Machine-learning estimates, not calculations

romarchite (SnO), Cl-on-O substitution with one H atom in an interstitial position as its nearest neighbour
functional: ML-HSE06
E_B (neutral): -0.11 eV

zinc-blende ZnS, nearest-neighbour configuration of a single O interstitial and one Mn atom in an interstitial position
functional: surrogate HSE06
remark: shallow levels aren't counted
+2/+1 thermodynamic level (from VBM): 0.65 eV

crystalline InGaZnO4, with Ga and Zn ordered in rows, single O vacancy in the first coordination shell of the Ge-on-Ga substitution
functional: surrogate HSE06
remark: shallow levels aren't counted
thermodynamic +3/+1 level above the valence band: 1.96 eV

zinc-blende GaP [F-43m], Be_Ga-S_P complex
functional: ML-HSE06
energy lowering upon pairing, Be_Ga(-1) + S_P(+1) → Be_Ga–S_P(0): 0.63 eV

4H-SiC [P63mc], Si replacing a C atom next to a Cu interstitial
functional: ML-estimated HSE06
remark: shallow levels aren't counted
+1/0 thermodynamic level (from VBM): 2.65 eV

rutile SnO2, Mg_Sn substitutional defect adjacent to one Zn atom in place of a host Sn atom
functional: ML-HSE06
remark: shallow levels aren't counted
0/-1 level relative to the VBM: 1.08 eV

HfO2 [Pca21], nearest-neighbor pair of a Cu_i interstitial and a Ti_Hf substitution
functional: ML-predicted HSE06
pair binding energy (Ti_Hf(-2) + Cu_i(-1) → Ti_Hf–Cu_i(-3)): 0.23 eV

hexagonal La2O3 [P-3m1], Sr at a site normally held by La with substitutional C on the La site as its nearest neighbour
functional: surrogate HSE06
remark: shallow levels aren't counted
transition level above valence band (+2/+1): 0.71 eV